Estimates for ideal, clean interfaces

crystal  functional  remark  separation work [J m⁻²]
tetragonal FeNi(001)/orthorhombic Ta3I7(001) junction  estimated r2SCAN+rVV10  this method failed a lab check: work of separation  0.39